{"compound": "YSc3Se6", "space_group": "P21/m", "system": "(001) surface, from the bulk band edges", "method": "ML-hybrid DFT (HSE06)", "ionization energy [eV]": 5.42}
{"compound": "YHfAl", "space_group": "P6_3/mmc, #194", "method": "ML-DFT (r2SCAN)", "plasma frequency [eV]": 3.06}
{"compound": "SnS2(0001) on Ag2SO4(001)", "method": "ML-r2SCAN+rVV10 with HSE06 band edges", "valence offset (film less substrate) [eV]": -0.74}
{"compound": "In0.9375Ga0.0625As0.5P0.4375Sb0.0625/Hg0.5Zn0.5Se0.3125Te0.6875 grown on InAs0.9375Sb0.0625(001)", "method": "ML-HSE06+SOC", "remark": "this method failed a lab check", "hole barrier from the first layer into the second [eV]": -0.09}
{"compound": "R-3c Fe2O3(01-12) on Pm-3m Na3OCl(110)", "method": "ML-r2SCAN+rVV10 with HSE06 band edges", "valence offset (film less substrate) [eV]": -0.76}
{"compound": "beryllium telluride (BeTe)", "space_group": "P63mc, No. 186", "system": "silver incorporated on the beryllium sublattice", "method": "an ML model of the study of a defect (r2SCAN, against HSE06's band edges, with one trapped carrier's self-interaction removed)", "remark": "further charges may be stable", "defect's formation energy in mid-gap, under the growth that favours it [eV]": -0.11}
{"compound": "Ag18HfCl6Se5O18", "space_group": "P1, #1", "method": "ML-hybrid DFT (HSE06)", "predicted band gap [eV]": 2.21}
{"compound": "Cs2BaPu2O7", "space_group": "C2/c", "method": "ML-r2SCAN+U", "hole mass [m_e]": 7.9}
{"compound": "K2Na2MgSiCO7", "space_group": "I-4", "method": "ML-DFT (r2SCAN)", "hole mass [m_e]": 12.2}
{"compound": "Zr3SnO8", "space_group": "P2, #3", "method": "ML-DFT (r2SCAN)", "bulk modulus [GPa]": 185}
{"compound": "In0.5Ga0.5As0.75Sb0.25/GaSb on GaSb(110)", "method": "ML-HSE06+SOC", "remark": "this method failed a lab check", "electron barrier from the first layer into the second [eV]": 0.85}
{"compound": "Tl2Ga2As2O7", "space_group": "Imm2, #44", "method": "ML-DFT (r2SCAN)", "electron effective mass [electron masses]": 0.86}
{"compound": "NiAl2Se4", "space_group": "I-4, #82", "system": "(102) facet, from the bulk band edges", "method": "ML-r2SCAN+rVV10", "ionization energy [eV]": 6.02}
{"compound": "BeAl8Rh3", "space_group": "Pmmm, #47", "system": "(010) facet", "method": "ML-DFT (r2SCAN)", "surface energy [J/m²]": 1.46}
{"compound": "HfAuIn", "space_group": "I4/mmm, #139", "method": "ML-DFT (r2SCAN)", "predicted band gap [eV]": 0.00}
{"compound": "BeSe2", "space_group": "Pa-3, #205", "system": "for T = 300 K", "method": "ML-r2SCAN+rVV10", "isotopically pure lattice thermal conductivity [W/(m K)]": 7.0}
{"compound": "amorphous Te65Ti18Nb9Hf8 oxide", "method": "ML-r2SCAN+rVV10", "remark": "a learned potential made the glass", "density [g/cm³]": 5.46}
{"compound": "PbFeSe2", "space_group": "P2_1/c, #14", "system": "(010) facet", "method": "ML-r2SCAN+rVV10", "ionization energy [eV]": 4.64}
{"compound": "a-HfO2 with an Ir3Ta metal gate", "method": "ML-DFT (r2SCAN)", "remark": "a learned potential made the glass", "unrelaxed work of separation [J/m²]": 2.60}
{"compound": "Li5Pa5Cl12F18", "space_group": "R-3, #148", "system": "for T = 300 K", "method": "ML-DFT (r2SCAN)", "isotopically pure lattice thermal conductivity [W/(m K)]": 0.74}
{"compound": "glassy Si–Ti–Al–La–O–N (21.6 at.% Si, 8 at.% Ti, 7.6 at.% Al, 2.8 at.% La, 30.6 at.% O and 29.4 at.% N)", "method": "ML-r2SCAN+rVV10", "remark": "a learned potential made the glass", "formation energy [eV/atom]": -2.18}
{"compound": "TiN(001)/LaOBr(001)", "method": "ML-r2SCAN+rVV10 with HSE06 band edges", "electron barrier [eV]": 0.48}
{"compound": "amorphous SiO2/HfO2 with an oxide layer of 75% Cs and 25% Nb", "method": "ML-DFT (r2SCAN)", "remark": "a learned potential made the glass; this method failed a lab check; the HfO2 is largely crystalline", "threshold shift [V]": -1.732}
{"compound": "ScAg on AlGaN2(10-10)", "method": "ML-r2SCAN with HSE06 band edges", "remark": "this method failed a lab check", "electron barrier [eV]": 1.42}
{"compound": "Bi2Se2S", "space_group": "Pnma", "method": "ML-r2SCAN+rVV10", "mean lattice thermal conductivity with one isotope of each element at 300 K by the Boltzmann equation in r2SCAN [W/(m K)]": 1.00}
{"compound": "Li(110) on ZrO2(210) (polar orthorhombic hafnia structure)", "method": "ML-r2SCAN+rVV10", "remark": "this method failed a lab check", "work of separation [J/m²]": 1.46}
{"compound": "Mg5Ta2Nb12Ru5", "space_group": "P6/mmm, #191", "method": "ML-DFT-PBEsol", "shear modulus [GPa]": 63}
{"compound": "CrVF8", "space_group": "Cmcm, #63", "method": "ML-r2SCAN+U", "remark": "without LO-TO splitting", "highest zone-center phonon [cm⁻¹]": 779}
{"compound": "La3CuSiS7", "space_group": "P6_3, #173", "system": "(11-20) facet, from the bulk band edges", "method": "ML-DFT (r2SCAN)", "ionization energy [eV]": 4.22}
{"compound": "amorphous HfO2 on monolayer WSe2", "method": "ML-r2SCAN with hybrid band edges", "remark": "a learned potential made the glass; this method failed a lab check", "electron barrier [eV]": 1.53}
{"compound": "AlHfF7", "space_group": "P21/c", "system": "F and Al on each other's sites, charge: 0", "method": "ML-DFT (r2SCAN)", "energy to exchange two nearby atoms [eV]": 9.08}
{"compound": "Pd(110)/ML ZrSe3 contact", "method": "ML-r2SCAN+rVV10", "unrelaxed work of separation [J/m²]": 2.03}